Neural-network predictions for real and hypothetical materials (not first-principles results):

Calculations on the (11-20) surface of Ta2ReFe3 in R-3m with ML-r2SCAN+rVV10 yield a specific surface energy of 3.29 J/m².

With ML-r2SCAN+rVV10, we obtain for MgBe7Te8 in P213, cubic an isotropic average of the lattice thermal conductivity tensor at 300 K without isotopic disorder (phonon Boltzmann equation, r2SCAN meta-GGA) of 19.4 W/(m K).